Estimates, from a fitted model

# ML-estimated electrical resistivity [μΩ cm]; ML-estimated Debye temperature [K]; ML-estimated modulus of elasticity [GPa]
Ti2Co21B6: 89 465 253
ZnSn: 11.9 204 51
TiRhGa: 136 335 149
YCo2N2C: 94 493 252
Ti2As: 122 395 189
Sm3Pd29Sn4O10: 59 247 125
LaSb2Rh2: 75 250 119
BaSi5: 160 404 104
Zr3Pt7: 67 275 209
VTe4: 139 156 38.3
Sr2SiRh2: 54 246 75
MoCo2B2C: 56 594 362
YbAuPb: 62 159 68
Sc4Rh2O: 97 315 124
Sr8Si7: 125 310 75
EuSiPt3 (P4mm, tetragonal): 84 204 154